Machine-learning estimates, not calculations

At the ML-predicted r2SCAN+rVV10 level, a LaGa2(0001) (P6/mmm)/CuAlS2(110) (I-42d) junction (remark: this method failed a lab check: work of separation) shows a W_sep of 1.6 J m⁻². At the ML-predicted r2SCAN+rVV10 level, a Bi2Al4O9(010) (Pbam)/Bi2In4S9(001) (P21/m) junction shows a W_sep of 0.4 J m⁻². According to ML-predicted r2SCAN+rVV10, a CaO(100) (Fm-3m)/KI(100) (Fm-3m) junction has a W_sep of 0.3 J m⁻². At the ML-predicted r2SCAN+rVV10 level, an Ag(111) (Fm-3m)/Ba2ZnBi2(011) (Ibam) junction (remark: this method failed a lab check: work of separation) shows a W_sep of 1.2 J m⁻². According to ML-predicted r2SCAN+rVV10, P6/mmm YCo5(10-10) on Pnma PbBr2(001) (remark: this method failed a lab check: work of separation) has a W_sep of 1.2 J m⁻². At the ML-predicted r2SCAN+rVV10 level, a TiO(001) (C2/m)/Nb3Si2(111) (P4/mbm) junction shows a W_sep of 3 J m⁻². According to ML-predicted r2SCAN+rVV10, a GdTaO4(001) (P2/c)/HfO2(110) (Fm-3m) junction has a W_sep of 1.8 J m⁻². At the ML-predicted r2SCAN+rVV10 level, a MgAu(110) (Pm-3m)/LaAsTe(001) (Pnma) junction (remark: this method failed a lab check: work of separation) shows a W_sep of 1 J m⁻². According to ML-predicted r2SCAN+rVV10, a Sr3Ti2O7(001) (I4/mmm)/Sr2Sn(001) (Pnma) junction has a W_sep of 0.6 J m⁻². At the ML-predicted r2SCAN+rVV10 level, a Pd3Sn(110) (Pm-3m)/RbO(011) (Immm) junction (remark: this method failed a lab check: work of separation) shows a W_sep of 0.6 J m⁻². At the ML-predicted r2SCAN+rVV10 level, a HfSi2(021) (Cmcm)/LaSeF(0001) (P63/mmc) junction (remark: this method failed a lab check: work of separation) shows a W_sep of 0.7 J m⁻². According to ML-predicted r2SCAN+rVV10, a Co2Si(001) (Pnma)/Ag(110) (Fm-3m) junction has a W_sep of 2.3 J m⁻². According to ML-predicted r2SCAN+rVV10, a CaAg(010) (Cmcm)/PtTe2(0001) (P-3m1) junction has a W_sep of 1.2 J m⁻². At the ML-predicted r2SCAN+rVV10 level, P63/mmc Ta3AlC2(0001) on C2/m NbTe2(20-1) shows a W_sep of 1.9 J m⁻². According to ML-predicted r2SCAN+rVV10, I-4 Zr3Te(110) on Fm-3m Na2Te(110) (remark: this method failed a lab check: work of separation) has a W_sep of 1.2 J m⁻². According to ML-predicted r2SCAN+rVV10, Pm-3m SrHg(111) on Fd-3m YPt2(111) has a W_sep of 2.5 J m⁻².